Estimates, from a fitted model

# ML-estimated heat of formation [eV/atom]
FLuTe is -2.7
Gd3Zn2Si2Cl3O9 is -3.0
Cl2I2Na2Ni is -1.3
Cl6NaNdTl2 is -1.9
Br5ErSn is -1.5
Cr0.92Mo0.08O2 is -2.1
NdCd11 is -0.15
C3CaI5 is -0.16
MgNi3O12Si4 is -2.6
B4Y3 is -0.64
BaCu2 is -0.06
GeNiRu2 is -0.18
orthorhombic AlF4Li (Pnma) is -3.7
LiNi2O2 is -1.3
ZrMn0.6Cu1.4 is -0.18
K2NaLaCl6 is -2.4
NbAl1.5Cu0.5 is -0.46
Ga2GdNb2O12P is -2.8
EuCo3F12 is -2.6
cubic As2S (Pa-3) is -0.13
I6Rb2Ti is -1.3
Li2Na4O5Pt is -1.6
Ta2RhGe is -0.50
tetragonal CrSe0.099Rh0.891 (I4/mcm) is -0.16